Machine-learning estimates, not calculations

GaN, Ba_Ga-Li_i complex
functional: ML-HSE06
pairing energy for Ba_Ga⁻ + Li_i⁺ ⇌ (Ba_Ga–Li_i)⁰ (isolated defects minus complex): 0.78 eV

α-Al2O3, Si_Al-Sr_Al complex
functional: ML-HSE06
pairing energy for Si_Al⁺ + Sr_Al⁰ ⇌ (Si_Al–Sr_Al)⁺ (isolated defects minus complex): 0.4 eV

A-type La2O3, Ta_La-Te_O complex
functional: ML-HSE06
pairing energy for Ta_La²⁻ + Te_O⁰ ⇌ (Ta_La–Te_O)²⁻ (isolated defects minus complex): 1.33 eV

rhombohedral perovskite AlLaO3, Na_Al-H_i complex
functional: ML-estimated HSE06
pairing energy for Na_Al²⁻ + H_i⁻ ⇌ (Na_Al–H_i)³⁻ (isolated defects minus complex): 0.04 eV

monoclinic HfO2, As_Hf-Fe_Hf complex
functional: ML-HSE06
pairing energy for As_Hf⁻ + Fe_Hf²⁻ ⇌ (As_Hf–Fe_Hf)³⁻ (isolated defects minus complex): -0.11 eV

monoclinic O2Zr, Cd_Zr-Ga_Zr complex
functional: surrogate HSE06
pairing energy for Fermi energy at mid-gap (isolated defects minus complex): -0.11 eV

α-quartz O2Si, Cr_i-H_i complex
functional: ML-estimated HSE06
pairing energy for neutral pair from neutral constituents (isolated defects minus complex): 2.68 eV

InP, Cd_In-Ga_P complex
functional: ML-HSE06
pairing energy for Cd_In⁻ + Ga_P⁴⁺ ⇌ (Cd_In–Ga_P)³⁺ (isolated defects minus complex): 1.82 eV

AsGa, Se_As-N_i complex
functional: ML-HSE06
pairing energy for Fermi energy at the conduction band edge (isolated defects minus complex): 0.69 eV

tungstenite (S2W) (P6_3/mmc, #194), I_S-N_S complex
functional: ML-estimated HSE06
pairing energy for Fermi energy at mid-gap (isolated defects minus complex): 0.62 eV

4H-SiC (P63mc), F on C's site next to Ge on C's site
functional: ML-HSE06
pairing energy for Fermi energy at the valence band edge (isolated defects minus complex): 0.14 eV

beta-Ga2O3 (C2/m), B on Ga's site next to P on Ga's site
functional: ML-predicted HSE06
pairing energy for Fermi energy at the conduction band edge (isolated defects minus complex): 0.46 eV

Ge, Fe substitutional complexed with interstitial vanadium
functional: ML-HSE06
pairing energy for Fe_Ge⁰ + vanadium_i²⁺ ⇌ (Fe_Ge–vanadium_i)²⁺ (isolated defects minus complex): 0.44 eV

wurtzite ZnO (P63mc), Cd on Zn's site next to a vacancy of Zn
functional: ML-predicted HSE06
pairing energy for Cd_Zn⁰ + V_Zn⁺ ⇌ (Cd_Zn–V_Zn)⁺ (isolated defects minus complex): 0.52 eV

h-BN (P63/mmc), Cl on N's site next to Mn on B's site
functional: estimated HSE06
pairing energy for Cl_N⁺ + Mn_B⁻ ⇌ (Cl_N–Mn_B)⁰ (isolated defects minus complex): 2.91 eV

anatase TiO2 (I41/amd), Mg on Ti's site next to Zn on Ti's site
functional: estimated HSE06
pairing energy for Mg_Ti²⁻ + Zn_Ti⁰ ⇌ (Mg_Ti–Zn_Ti)²⁻ (isolated defects minus complex): 0.46 eV

CuAu-I ordered InGaAs2 (P-4m2), Ca on In's site next to Y on In's site, an ordered alloy
functional: ML-predicted HSE06
pairing energy for neutral pair from neutral constituents (isolated defects minus complex): -0.05 eV

wurtzite BeO (P63mc), C on O's site next to Hf on Be's site
functional: surrogate HSE06
pairing energy for C_O⁰ + Hf_Be²⁺ ⇌ (C_O–Hf_Be)²⁺ (isolated defects minus complex): 1.07 eV

rutile O2Sn (P4_2/mnm, #136), Mg_Sn-Sc_Sn complex
functional: ML-predicted HSE06
pairing energy for Mg_Sn⁺ + Sc_Sn⁰ ⇌ (Mg_Sn–Sc_Sn)⁺ (isolated defects minus complex): 1.21 eV